Estimated by a model fitted to DFT

orthorhombic Y₄C₅ (110) covered by fcc palladium (100) by estimated r²SCAN+rVV10 => interfacial work of separation 3.37 J/m^2
orthorhombic FeAl₆ (001) covered by bcc sodium (110) by estimated r²SCAN+rVV10 => interfacial work of separation 1.24 J/m^2
tetragonal barium titanate (100) covered by tetragonal TiAlN₂ (001) [rock salt (100)] by estimated r²SCAN+rVV10 (remark: this method failed a lab check: work of separation) => interfacial work of separation 3.82 J/m^2
tetragonal lanthanum oxyfluoride (100) covered by perovskite calcium stannate (010) by estimated r²SCAN+rVV10 => interfacial work of separation 1.31 J/m^2
rhombohedral RbDyS₂ (10-14) covered by hexagonal tungsten carbide (10-10) by estimated r²SCAN+rVV10 (remark: this method failed a lab check: work of separation) => interfacial work of separation 1.03 J/m^2
orthorhombic dinickel germanide (101) covered by hexagonal cobalt (10-11) by estimated r²SCAN+rVV10 => interfacial work of separation 4.12 J/m^2
silver (111) on a rock salt-type titanium carbide (110) substrate by estimated r²SCAN+rVV10 (remark: this method has passed no lab check, and failed one on pairs that react) => interfacial work of separation 2.46 J/m^2
rhombohedral lithium cobalt oxide (10-14) covered by tantalum nitride (10-10) [P-6m2] by estimated r²SCAN+rVV10 (remark: this method failed a lab check: work of separation) => interfacial work of separation 2.62 J/m^2
R3m MoS2(0001) on F-43m ErAuSn(110) by estimated r²SCAN+rVV10 => interfacial work of separation 1.07 J/m^2
fcc platinum (110) covered by tetragonal hafnium dihydride (101) by estimated r²SCAN+rVV10 => interfacial work of separation 4.64 J/m^2
monoclinic Pt₅Se₄ (001) covered by hexagonal niobium gallium carbide (0001) by estimated r²SCAN+rVV10 => interfacial work of separation 3.38 J/m^2
cubic sodium sulfide (111) covered by trigonal Co₂AlSi₂ (0001) by estimated r²SCAN+rVV10 (remark: this method failed a lab check: work of separation) => interfacial work of separation 0.44 J/m^2
Fm-3m Na2O(110) on Pn-3m SiC2N4(110) by estimated r²SCAN+rVV10 => interfacial work of separation 0.69 J/m^2
P63/mcm Hf5Si3(10-10) on P6/mmm ScB2(10-11) by estimated r²SCAN+rVV10 => interfacial work of separation 3.82 J/m^2
beryllium (0001) on a germanium dioxide (100) (rutile type) substrate by estimated r²SCAN+rVV10 (remark: this method failed a lab check: a work of adhesion's change between two substrates) => interfacial work of separation 1.01 J/m^2
cubic barium stannate (100) covered by tetragonal Rb₂CaH₄ (001) by estimated r²SCAN+rVV10 => interfacial work of separation 1.17 J/m^2
Pm-3m CoGa(110) on Pnnm CaBr2(110) by estimated r²SCAN+rVV10 (remark: this method failed a lab check: work of separation) => interfacial work of separation 0.34 J/m^2
Fm-3m Cs2TeBr6(111) on R-3m Bi2Te3(0001) by estimated r²SCAN+rVV10 => interfacial work of separation 0.21 J/m^2
tetragonal copper cadmium germanium selenide (103) covered by fcc gold (110) by estimated r²SCAN+rVV10 (remark: this method failed a lab check: work of separation) => interfacial work of separation 1.05 J/m^2
rock-salt neodymium nitride (100) covered by hexagonal niobium gallium carbide (0001) by estimated r²SCAN+rVV10 (remark: this method failed a lab check: work of separation) => interfacial work of separation 2.55 J/m^2
I4/mcm Pt3Ge(112) on Cmc21 Sr2Nb2O7(010) by estimated r²SCAN+rVV10 (remark: this method failed a lab check: work of separation) => interfacial work of separation 0.91 J/m^2
tetragonal zirconium monosulfide (001) covered by tetragonal zirconium trialuminide (001) by estimated r²SCAN+rVV10 => interfacial work of separation 1 J/m^2
orthorhombic Pt₂Ge₃ (201) covered by tetragonal HfSiS (001) by estimated r²SCAN+rVV10 => interfacial work of separation 0.61 J/m^2
cubic ScPd₃ (100) covered by orthorhombic ruthenium diboride (110) by estimated r²SCAN+rVV10 => interfacial work of separation 3.8 J/m^2
perovskite lanthanum lutetium oxide (100) covered by hexagonal AuSn (10-10) by estimated r²SCAN+rVV10 (remark: this method failed a lab check: work of separation) => interfacial work of separation 1.15 J/m^2
Fm-3m Pt(111) on Pm-3n Nb3Te(111) by estimated r²SCAN+rVV10 => interfacial work of separation 4.98 J/m^2
Cmcm ScGe(010) on Cmcm ZrSi2(021) by estimated r²SCAN+rVV10 => interfacial work of separation 1.97 J/m^2
cadmium (0001) on a silicon carbide (11−20) (4H type) substrate by estimated r²SCAN+rVV10 (remark: this method failed its lab check) => interfacial work of separation 1.41 J/m^2
P6/mmm NbB2(0001) on Fd-3m Ge(111) by estimated r²SCAN+rVV10 (remark: this method failed a lab check: work of separation) => interfacial work of separation 3.42 J/m^2
CrB-type nickel monoboride (111) covered by α-Pt₂Si (100) by estimated r²SCAN+rVV10 => interfacial work of separation 2.83 J/m^2
pyrochlore calcium pyroniobate (110) covered by C15 YRh₂ (110) by estimated r²SCAN+rVV10 (remark: this method failed a lab check: work of separation) => interfacial work of separation 1.34 J/m^2
monoclinic gallium oxide (100) covered by delafossite PtCoO₂ (0001) by estimated r²SCAN+rVV10 (remark: this method failed a lab check: work of separation) => interfacial work of separation 2.61 J/m^2